Estimates for ideal, clean interfaces

| formula | functional | remark | W_sep [J m-2] |
|---|---|---|---|
| Pm-3m NdHg(100) on I4/m Nb5Se4(110) | surrogate r2SCAN+rVV10 | - | 1.74 |
| TaO₂ (101)/MoSe₂ (0001) interface | surrogate r2SCAN+rVV10 | this method failed a lab check: work of separation | 0.62 |
| P63/mmc Re(10-11) on Pbcn BiVO4(010) | surrogate r2SCAN+rVV10 | this method failed a lab check: work of separation | 1.64 |
| Ac (111)/MgBr₂ (0001) interface | surrogate r2SCAN+rVV10 | this method failed a lab check: work of separation | 0.42 |